Per our discussion, cubic Y$_{0.9}$B$_{0.1}$H$_{1.92}$ (Fm-3m, no. 225) has an ML-estimated highest zone-center phonon frequency of 1281 cm⁻¹.
Per our discussion, RbBa1.9Sr0.1Nb3O10 has an ML-estimated band-gap energy of 3.23 eV.
Per our discussion, rhombohedral BaSeF$_6$ (space group R3, no. 146) has an ML-estimated a lattice parameter of 8.52 Å.
Per our discussion, EuTe$_{0.03}$S$_{0.97}$ has an ML-estimated compression modulus of 65 GPa.
Per our discussion, the Gd-Al compound Gd$_2$Al has an ML-estimated Debye temperature θ_D of 248 kelvin.
Per our discussion, ZnPtCr4S8 (space group F-43m) has an ML-estimated a lattice parameter of 8.55 Å.
Per our discussion, cubic Ca$_2$CoH$_6$ (calcium cobalt hydride) (space group Fm-3m, no. 225) has an ML-estimated compression modulus of 58 GPa.
Per our discussion, GdEuO3 has an ML-estimated total thermal conductivity of 4.59 W/(m K).
Per our discussion, Lu$_{0.4}$Pr$_{0.6}$VO$_4$ (lutetium praseodymium vanadium oxide) has an ML-estimated band-gap energy of 3.76 eV.
Per our discussion, CeV$_2$H$_2$CO$_6$ has an ML-estimated refractive index of 2.0.
Per our discussion, MnCsCO$_3$F has an ML-estimated band-gap energy of 4.52 eV.
Per our discussion, KCa$_{1.84}$Cd$_{0.16}$Nb$_3$O$_{10}$ has an ML-estimated band-gap energy of 3.46 eV.
Per our discussion, Na5CuFSe2 [P4/mmm] has an ML-estimated lattice parameter c of 8.74 Å.
Per our discussion, MgCdSi (magnesium cadmium silicide) has an ML-estimated band-gap energy of 0.73 eV.
Per our discussion, Sn5Pd6 has an ML-estimated compression modulus of 120 GPa.
Per our discussion, Sr0.2Pb0.8O1.968 has an ML-estimated refractive index of 2.4.